Estimates for ideal, clean interfaces

a CoPt(100)/Ta2O5(110) stack was studied in estimated r2SCAN+rVV10 (remark: this method failed a lab check: work of separation), where its work of separation equals 1.34 J/m². a TaSi2(0001)/Li2CeP2(0001) stack was studied in estimated r2SCAN+rVV10 (remark: this method failed a lab check: work of separation), where its work of separation equals 1.24 J/m². Within estimated r2SCAN+rVV10, Im-3m V(100) on I4/mcm Hf2Si(001) is found to have a work of separation of 4.19 J/m². a Ti6Ge5(010)/BaF2(110) stack was studied in estimated r2SCAN+rVV10 (remark: this method failed a lab check: work of separation), where its work of separation equals 1.21 J/m². a MgPSe3(0001)/La2O2S(0001) stack was studied in estimated r2SCAN+rVV10, where its work of separation equals 0.29 J/m². P6/mmm YGa2(0001) on Fm-3m ZrO2(110) was studied in estimated r2SCAN+rVV10 (remark: this method failed a lab check: work of separation), where its work of separation equals 2.19 J/m². Within estimated r2SCAN+rVV10, Pnma Sr3SiO(010) on Fd-3m Y2Ti2O7(100) is found to have a work of separation of 2.32 J/m². Fd-3m ScNi2(100) on Fm-3m Co2MnAl(111) was studied in estimated r2SCAN+rVV10, where its work of separation equals 4.32 J/m².